Surrogate-model predictions for possibly hypothetical materials (not first-principles results).

Calculations on Y3Co2Ga4 (C2/m, #12) with ML-r²SCAN yield a reflectance (650 nm) of 54 %.

Calculations on CsIr2B2 (I4/mmm, #139) with ML-r²SCAN yield an interband ε2 (1 eV) of 2.6.